Approximate values from a learned model for known or invented materials.

orthorhombic CdCoF₆Fr (#74) by ML-r2SCAN+U -> hole effective mass m_h* 4.1 m_e
crystalline Ag₃Re/hafnium oxide interface by ML-DFT-r2SCAN (remark: a learned potential made the glass) -> unrelaxed W_ad 0.85 J m-2
hexagonal CSi (#186), Si-site P by an ML model of the study of a defect (r2SCAN, against HSE06's band edges) (remark: further charges may be stable) -> E_form (mid-gap Fermi level, growth conditions favoring the defect) 0.05 eV
film of fcc gold(110) on trigonal SrMg₂As₂(0001), lattice match 4 by ML-r2SCAN+rVV10 with HSE06 band edges (remark: this method failed a lab check) -> φ_Bn 1.00 eV
tetragonal NiRuSn₄ (#140) by ML-DFT-r2SCAN -> plasma energy ħω_p 3.68 eV
hexagonal B₄TiV (#191), (213̄1) surface plane by ML-DFT-r2SCAN -> surface energy per unit area 2.93 J m-2
monoclinic CdK₂N₁₂ (#12) by ML-DFT-r2SCAN -> heat of formation 0.06 eV atom⁻¹
rhombohedral H₆K₂O₆Pb (#148), H interstitial, growth conditions most conducive to defect formation by ML-r2SCAN with HSE06 band edges (remark: further charges may be stable) -> formation energy (E_F = E_g/2) 0.15 eV
tetragonal La₈SrZr₄ (#87) by ML-DFT-r2SCAN -> rigidity modulus 15.8 GPa
Sc6SN4O (P-4m2) by ML-DFT-PBEsol -> bulk modulus K 185 GPa
orthorhombic AlBaCaO₃ScSn (#57), (1 0 0) surface plane by ML-DFT-r2SCAN -> surface energy per unit area 0.74 J m-2
hexagonal CIrTa₂ (#194), (101̄2) surface plane by ML-DFT-r2SCAN -> surface energy per unit area 2.59 J m-2